Estimates for ideal, clean interfaces

With estimated r2SCAN+rVV10, we obtain for Li(110) on a BaNbO₃(111) substrate a separation work of 1.39 J m-2.
With estimated r2SCAN+rVV10, we obtain for DyH₂(111) on a Hf₃Te₂(001) substrate a separation work of 0.69 J m-2.
With estimated r2SCAN+rVV10, we obtain for RhTe(101̄1) on an In(001) substrate a separation work of 2.01 J m-2.
With estimated r2SCAN+rVV10, we obtain for hexagonal GaN(101̄0) on a CsCuO(100) substrate a separation work of 0.97 J m-2.
Calculations on TiAl(110) on a SrRuO₃(100) substrate with estimated r2SCAN+rVV10 yield a separation work of 3.2 J m-2.
Calculations on Pnma TiB(101) on Fm-3m NaCl(100) with estimated r2SCAN+rVV10 (remark: this method failed a lab check: work of separation) yield a separation work of 0.91 J m-2.
Calculations on Sr(001) bonded to MgWO₄(010) with estimated r2SCAN+rVV10 (remark: this method failed a lab check: a work of adhesion's change between two substrates) yield an ideal work of separation (W_sep) of 0.88 J m-2.
With estimated r2SCAN+rVV10, we obtain for Cu₂HgSiSe₄(010) on a CeO₂(111) substrate a separation work of 0.65 J m-2.